Surrogate-model predictions for materials that may not exist.

Crystal & Symmetry & Functional & Result \\
\hline
tetragonal Ag$_3$Al$_3$Ge$_3$S$_4$Se$_8$ & #82 & ML-r²SCAN+rVV10 & energy difference between the first and second conduction bands 0.48 eV \\
monoclinic Br$_8$Ca$_2$NpRb & #10 & ML-r²SCAN+rVV10 & separation of the two highest valence bands in the VBM spin channel 0.047 eV \\